# Estimates from a network trained on simulations

ML-DFT (r2SCAN) gives CaNiAgSi2 [I-4m2] an unscreened plasma energy (minimum over polarisation directions) of 5.00 eV. ML-DFT (r2SCAN) gives rhombohedral Hg1 Mg4 Zn2 [R-3m, No. 166] an unscreened plasma energy (minimum over polarisation directions) of 6.02 eV.